Output of a DFT surrogate for materials that may not exist.

[ML-HSE] ScMgLaSiOx glass (Sc:Mg:La:Si = 63:17:15:5) (remark: a learned potential made the glass): predicted gap with tail states = 5.07 eV
[ML-r²SCAN] amorphous Sc44Ta30Sb26 oxynitride with 18% N (remark: a learned potential made the glass): predicted gap with tail states = 2.83 eV
[ML-HSE] Y-Si-O-N glass (cation ratio Y:Si = 51:49, N/(N+O) = 0.2) (remark: a learned potential made the glass): predicted gap with tail states = 4.58 eV
[ML-HSE] Sr-Si-Ti-O-N glass (cation ratio Sr:Si:Ti = 58:30:12, N/(N+O) = 0.11) (remark: a learned potential made the glass): predicted gap with tail states = 4.09 eV
[ML-r2SCAN+D3] Si–Sb–Te glass (9 at.% Si, 16 at.% Sb and 75 at.% Te) (remark: a learned potential made the glass): predicted Eg excluding tail states = 0.97 eV
[ML-r²SCAN] amorphous Si43Y32Al19Ta6 oxynitride with 40% N (remark: a learned potential made the glass): predicted gap with tail states = 3.20 eV
[ML-HSE] AlSrScOx glass (Al:Sr:Sc = 44:36:20) (remark: a learned potential made the glass): predicted gap with tail states = 4.88 eV
[ML-HSE] Ge–Te–Se–S glass (12 at.% Ge, 5 at.% Te, 16 at.% Se and 67 at.% S) (remark: a learned potential made the glass): predicted Eg excluding tail states = 2.71 eV
[ML-r2SCAN+D3] Ga–Sb–Te–Se glass (12 at.% Ga, 28 at.% Sb, 44 at.% Te and 16 at.% Se) (remark: a learned potential made the glass): predicted Eg excluding tail states = 1.16 eV
[ML-r²SCAN] amorphous Sc61Sb39 oxide (remark: a learned potential made the glass): predicted gap with tail states = 3.31 eV
[ML-r2SCAN+D3] amorphous As20S80 (remark: a learned potential made the glass): predicted Eg excluding tail states = 2.23 eV
[ML-r²SCAN] SiMgSrOx glass (Si:Mg:Sr = 41:32:27) (remark: a learned potential made the glass): predicted gap with tail states = 4.21 eV